Machine-learning estimates, not calculations

Compound  Theory  Remark  Work of separation [J/m²]
orthorhombic Te2SO7(010)/tetragonal CdZnTe2(001) [zincblende (100)]  estimated r2SCAN+rVV10  -  0.19
413 MAX phase AlTi4N3(0001)/rhombohedral InF3(0001)  estimated r2SCAN+rVV10  this method failed a lab check: work of separation  4.82
hexagonal MgTe(10-10)/orthorhombic SrCaGe(100)  estimated r2SCAN+rVV10  -  0.83
cubic AuZn(110)/cubic CoSi2(110)  estimated r2SCAN+rVV10  -  2.47
face-centered cubic Al(111)/tetragonal FePt(001)  estimated r2SCAN+rVV10  -  4.56
cubic ZnGa2O4(110)/tetragonal SrS2(112)  estimated r2SCAN+rVV10  -  1.05
P63/mmc Ru(10-11) on P-3m1 SiTe2(01-11)  estimated r2SCAN+rVV10  -  3.29
hexagonal Tb(0001)/cubic Sc3InN(111)  estimated r2SCAN+rVV10  -  2.58
body-centered cubic V(100)/orthorhombic OsAs2(010)  estimated r2SCAN+rVV10  this method failed a lab check: work of separation  3.94
bct In(101)/anti-ThCr2Si2-type Gd2BiO2(001)  estimated r2SCAN+rVV10  -  1.71
Fm-3m NaBr(110) on P-4m2 AlInP2(112) [zincblende (110)]  estimated r2SCAN+rVV10  -  0.74